Machine-learning estimates, not calculations

| crystal | functional | remark | interfacial work of separation [J/m²] |
|---|---|---|---|
| cubic MgS(100) with a rhombohedral LaAlO3(01-12) overlayer | estimated r²SCAN+rVV10 | - | 1.12 |
| A15 Nb3Au(100) with a tetragonal Hf2Ge(101) overlayer | estimated r²SCAN+rVV10 | - | 3.96 |
| rhombohedral RbSmO2(10-11) with a body-centered cubic Li(100) overlayer | estimated r²SCAN+rVV10 | this method failed a lab check: work of separation | 0.62 |
| P63/mmc Ru(0001) on P-3m1 La2O3(01-11) | estimated r²SCAN+rVV10 | this method failed a lab check: work of separation | 1.43 |
| Hf(0001)/C54-structured TiSi2(010) | estimated r²SCAN+rVV10 | this method has passed no lab check, and failed one on pairs that react | 3.98 |
| Pnma BaCl2(100) on F-43m GaN(100) | estimated r²SCAN+rVV10 | - | 1.6 |
| P63/mmc Os(10-10) on I4/mmm Ba4Sb2O(001) | estimated r²SCAN+rVV10 | this method failed a lab check: work of separation | 1.62 |
| polar orthorhombic ZrO2(100) with an orthorhombic Y3TaO7(010) overlayer | estimated r²SCAN+rVV10 | - | 2.13 |
| I41/amd BaCu2O2(001) on Fm-3m LiCl(100) | estimated r²SCAN+rVV10 | - | 0.6 |
| cubic CuI(100) with a face-centered cubic Rh(100) overlayer | estimated r²SCAN+rVV10 | this method failed a lab check: work of separation | 1.95 |
| monoclinic BiO2(100) with a cubic K2Pt(110) overlayer | estimated r²SCAN+rVV10 | - | 1.44 |
| Pnma Pt3Ge2(100) on R-3m SrSn2As2(0001) | estimated r²SCAN+rVV10 | - | 1.74 |
| Nb(110)/PbF2(110) | estimated r²SCAN+rVV10 | this method failed a lab check: a work of adhesion's change between two substrates | 1.34 |
| P63/mmc CaIn2P2(0001) on Immm Sr2PdO3(001) | estimated r²SCAN+rVV10 | - | 0.91 |
| tetragonal NbP(101) with an orthorhombic Zr3AlN(001) overlayer | estimated r²SCAN+rVV10 | - | 4.75 |
| orthorhombic SnS(100) with a trigonal NiTe2(0001) overlayer | estimated r²SCAN+rVV10 | this method failed a lab check: work of separation | 0.39 |
| P-6m2 WN(10-10) on P63mc ZnO(10-10) | estimated r²SCAN+rVV10 | this method failed a lab check: work of separation | 1.35 |
| orthorhombic Ta3S2(010) with a tetragonal TiAl(001) overlayer | estimated r²SCAN+rVV10 | - | 2.7 |
| MAX-phase V2GaC(0001) with a B2 TmTl(111) overlayer | estimated r²SCAN+rVV10 | - | 2.97 |
| hexagonal Nb4AlC3(0001) with a hexagonal La10Si8O3(10-10) overlayer | estimated r²SCAN+rVV10 | - | 2.8 |
| tetragonal Sr3Ti2O7(001) with a monoclinic MoO2(010) overlayer | estimated r²SCAN+rVV10 | this method failed a lab check: work of separation | 1 |
| monoclinic BaBiO3(001) with a cubic Na2S(111) overlayer | estimated r²SCAN+rVV10 | - | 0.72 |
| CsCl-type HoRh(110) with an orthorhombic CaTi2O4(010) overlayer | estimated r²SCAN+rVV10 | - | 2.51 |
| tetragonal Hf5Te4(100) with an orthorhombic Ni2Si(100) overlayer | estimated r²SCAN+rVV10 | - | 1.74 |
| hexagonal Sr(0001) with a tetragonal WSi2(101) overlayer | estimated r²SCAN+rVV10 | - | 2.28 |
| body-centered cubic Mo(110) with a delafossite PtCoO2(01-12) overlayer | estimated r²SCAN+rVV10 | - | 4.01 |
| Ccce AuSn4(010) on Pm-3m RbCaF3(100) | estimated r²SCAN+rVV10 | this method failed a lab check: work of separation | 0.35 |
| Fm-3m Rh(110) on Cmc21 Rb2S3(100) | estimated r²SCAN+rVV10 | this method failed a lab check: work of separation | 2.08 |
| Pm-3m NiAl(110) on Fddd RuGa2(001) | estimated r²SCAN+rVV10 | this method failed a lab check: work of separation | 3.39 |
| cubic CoO(100) with a t-HfO2(101) overlayer | estimated r²SCAN+rVV10 | - | 1.39 |
| Pm-3m Fe4N(110) on R-3m Bi3Se4(0001) | estimated r²SCAN+rVV10 | - | 2.1 |
| Pnma Ca2Sn(001) on P-3m1 Sm2O2Se(01-11) | estimated r²SCAN+rVV10 | - | 0.94 |